Estimates, from a fitted model

For each compound: ML-estimated tensile modulus [GPa]; ML-estimated polycrystalline bulk modulus [GPa]; ML-estimated enthalpy of formation [eV atom⁻¹]; ML-estimated atomic volume [Å³]
Ba0.92Ni4Sb5.7Sn6.3: 112, 80, -0.32, 23
Gd2CaGa2O7: 160, 140, -3.12, 12.7
Ag6Si5: 96, 90, 0.09, 17.3
Ho3Nb0.95Ti0.05O7: 199, 140, -3.66, 13.1
Mg2C: 196, 100, -0.06, 13.5
CAl: 286, 180, -0.17, 10.8
Dy3ZrAl12: 150, 90, -0.46, 18.9
Sm2FeC4: 158, 140, -0.32, 13.7
BeSb: 125, 71, -0.03, 19.0
TaSc5: 89, 67, -0.05, 23
Li3InF6: 73, 52, -3.03, 10.8
Sc0.81Pr0.19Fe2: 134, 110, -0.20, 15.1
HoB2Pd2C: 175, 180, -0.55, 12.5
Ca2Sb2O6.8S0.2: 164, 130, -2.39, 13.1
HfAs2O6.94S0.06: 105, 71, -2.16, 14.7
LaFe5: 118, 90, 0.00, 15.6
Ta0.58Mn2.42: 233, 160, -0.09, 13.0
Ni3W: 285, 240, -0.08, 11.9
Mo5B3: 432, 310, -0.39, 11.6